compound & space group & case & theory & remark & result \\
\hline
CsRb$_7$Au$_8$O$_{16}$ & P2$_1$, No. 4 & - & ML-r²SCAN & - & valence-band hole effective mass 12.4 m0 \\
AcYO₃ & P6₃/mmc, no. 194 & - & ML-HSE & - & estimated electronic band gap 4.64 eV \\
Al$_2$ScSe$_3$ & R3, No. 146 & - & ML-G0W0 with spin-orbit coupling & - & estimated electronic band gap 1.50 eV \\
PbSnO$_3$/PbSn$_{0.75}$Hf$_{0.25}$O$_3$ heterostructure (substrate: CaZr$_{0.5}$Ge$_{0.5}$O$_3$(001)) & - & - & an ML model of a dielectric-dependent hybrid + spin-orbit coupling & this method failed a lab check & conduction-band edge of PbHf$_{0.25}$Sn$_{0.75}$O$_3$ above that of PbSnO$_3$ 0.23 eV \\
CdAs$_2$Br$_2$ & R$\bar{3}$m, No. 166 & - & ML-HSE06+D3 & - & E$_{form}$ -0.55 eV atom⁻¹ \\
La$_2$Cs$_4$Ga$_3$Te & P$\bar{4}$m2, No. 115 & - & ML-r²SCAN & - & E$_{form}$ -0.52 eV atom⁻¹ \\
IrSn/InAs (110) stack & - & - & ML-r2SCAN with HSE06 band edges & this method failed a lab check & Schottky barrier height for electrons -0.37 eV \\
SmMn$_6$Ge$_6$ & P6/mmm, No. 191 & - & ML-r²SCAN & - & shear modulus 93 GPa \\
C$_4$H$_{13}$N$_3$NiO$_6$V$_2$ & P$\bar{1}$, No. 2 & - & ML-r2SCAN+rVV10 & - & E$_{form}$ -0.80 eV atom⁻¹ \\
K$_2$In$_2$Se$_3$ & C2/m, No. 12 & - & ML-r2SCAN+rVV10 & - & electron effective mass m* 0.257 m0 \\
Be2Ge2AsP3 & C2 & Te on P's site & ML-r2SCAN with HSE06 band edges & further charges may be stable & ε(0/+) − E$_v$ 1.40 eV \\
a-SiO$_2$/a-HfO$_2$ heterostructure with a ternary oxide interlayer of 50 cation% Ce and 50 cation% Nb & - & - & ML-r²SCAN & a learned potential made the glass; this method failed a lab check; the HfO2 is largely crystalline & ΔV$_T$ -0.437 V \\